Estimated by a model fitted to DFT

| Crystal | Symmetry | System | Theory | Migration barrier [eV] |
|---|---|---|---|---|
| zincblende gallium antimonide | No. 216 | Cu_i migration, neutral | surrogate r2SCAN | 0.26 |
| fcc gold | No. 225 | vacancy-assisted diffusion of substitutional O on Au sites | ML-estimated r2SCAN | 0.31 |